A fitted model's guesses for possibly hypothetical materials (not first-principles results).

Formula  Functional  Remark  Result
Ti(0001)/MgAl2O4(001)  ML-r2SCAN+rVV10  this method failed a lab check  work of interfacial separation per unit area 1.48 J m-2
junction between SrHfO3 and KNb0.75Ta0.25O3, coherently strained to (001)-oriented LaInO3  an ML model of a dielectric-dependent hybrid with spin–orbit coupling  this method failed a lab check  conduction band lineup (KTa0.25Nb0.75O3 measured from SrHfO3) -2.97 eV